These calculated values have been blurred a little, so none is exact

compound & symmetry & case & theory & remark & result \\
\hline
diamond-cubic Ge & #227 & complex of a substitutional B atom and a H interstitial (B_Ge–H_i) & approximate HSE06 & at or just beyond a band edge in HSE06 & (0/2-) level relative to the valence band maximum 0.29 eV \\
alpha-quartz SiO2 & #154 & complex of a B-on-Si substitution and a C-on-Si substitution (B_Si–C_Si) & approximate HSE06 & the host may rearrange around B_Si–C_Si(+1) & pairing energy (positive if bound) for (B_Si-C_Si)^{•} formed from B_Si^{×} + C_Si^{•} 0.61 eV \\